ML-r2SCAN+rVV10 predicts that bilayer NbOCl2 (remark: this method failed a lab check) has a W_sep of 0.218 J m⁻².
ML-r2SCAN+rVV10 gives AgCN2H3 in bilayer form (remark: this method failed a lab check) a W_sep of 0.357 J m⁻².